Estimated by a model fitted to DFT

formula; functional; remark; ideal work of separation [J/m²]
Mn₅Ge₃(101̄0) on a NbIr(101) substrate; ML-estimated r²SCAN+rVV10; -; 3.46
Fm-3m Au(110) on I4/mmm PbF4(001); ML-estimated r²SCAN+rVV10; this method failed a lab check: work of separation; 0.92
RbLuSe₂(101̄4) on a MgBr₂(0001) substrate; ML-estimated r²SCAN+rVV10; -; 0.21
F-43m ScPtSb(110) on F-43m GaN(110); ML-estimated r²SCAN+rVV10; -; 2
Cd(0001) on ZrO2(110) (polar orthorhombic hafnia structure); ML-estimated r²SCAN+rVV10; this method failed a lab check: a work of adhesion's change between two substrates; 0.71
I4/mmm In(001) on Amm2 BaTiO3(010); ML-estimated r²SCAN+rVV10; this method failed a lab check: work of separation; 0.64
K(110) on top of ZnO(101̄0); ML-estimated r²SCAN+rVV10; this method failed a lab check: a work of adhesion's change between two substrates; 0.78
V(100) on a TiAl(110) substrate; ML-estimated r²SCAN+rVV10; -; 3.68
Sr(111) on top of B-terminated TaB₂(0001); ML-estimated r²SCAN+rVV10; this method has passed no lab check, and failed one on pairs that react; 2.64
ThRh₃(111) on a HfS₃(001) substrate; ML-estimated r²SCAN+rVV10; this method failed a lab check: work of separation; 1.77
Re(0001) on top of NiGe(011); ML-estimated r²SCAN+rVV10; this method has passed no lab check, and failed one on pairs that react; 2.94
AgCuS(010) on a BaWO₄(001) substrate; ML-estimated r²SCAN+rVV10; -; 0.42
Mg(0001) on top of NiSi(111); ML-estimated r²SCAN+rVV10; this method has passed no lab check, and failed one on pairs that react; 2.29
Ac(111) on a TiRu(110) substrate; ML-estimated r²SCAN+rVV10; -; 2.87
Ti₆Ge₅(010) on a CuCl(110) substrate; ML-estimated r²SCAN+rVV10; this method failed a lab check: work of separation; 1.75
ThS₂(001) on a SrF₂(111) substrate; ML-estimated r²SCAN+rVV10; -; 0.89
TaB₂(101̄1) on a TiC(100) substrate; ML-estimated r²SCAN+rVV10; -; 2.43
BeP₂(111̄) on a tetragonal ZrO₂(101) substrate; ML-estimated r²SCAN+rVV10; -; 1.46
ScPt₃(100) on a bcc W(110) substrate; ML-estimated r²SCAN+rVV10; -; 5.09
LaBi(100) on a MgSc₂S₄(100) substrate; ML-estimated r²SCAN+rVV10; this method failed a lab check: work of separation; 0.7
Na(100) on a Mo₃Si(100) substrate; ML-estimated r²SCAN+rVV10; -; 1.49
P-3m1 Ti2O(10-10) on Pnma Ca2Si(100); ML-estimated r²SCAN+rVV10; this method failed a lab check: work of separation; 2.2
ZrTe(101̄1) on a HoRh(110) substrate; ML-estimated r²SCAN+rVV10; -; 2.39
Sr(111) on top of NbN(110); ML-estimated r²SCAN+rVV10; this method has passed no lab check, and failed one on pairs that react; 2.41